# Estimates from a network trained on simulations for possibly hypothetical materials (not calculations)

Within ML-HSE06 hybrid DFT, the (001) surface of NaSb3O8 [C2/m] (from the bulk band edges) is found to have an IP of 7.84 eV.
Within ML-r2SCAN+rVV10, the (100) facet of In7Na3P3Sb13 [P-43m] (from the bulk band edges) is found to have an IP of 4.36 eV.
Within ML-r2SCAN meta-GGA, the (100) surface of PrVO4 [I41/a] (from the bulk band edges) (remark: 4f levels left out) is found to have an IP of 7.43 eV.
The (01-11) facet of Gd2O3 [P-3m1] (from the bulk band edges) was studied in ML-HSE06 hybrid DFT, where its IP equals 6.42 eV.
The (11-20) facet of Ba3IrLaO6 [R-3c] (from the bulk band edges) was studied in ML-r2SCAN meta-GGA, where its IP equals 2.11 eV.
The (20-1) facet of CrMn2O9Pb2 [P-1] (from the bulk band edges) was studied in ML-HSE06 hybrid DFT, where its IP equals 6.99 eV.
The (001) facet of Cd5Se4Te [I-4m2] (from the bulk band edges) was studied in ML-r2SCAN meta-GGA, where its IP equals 5.51 eV.
Within ML-HSE06 hybrid DFT, the (20-21) facet of Br3H4MgN [P63] (from the bulk band edges) is found to have an IP of 7.58 eV.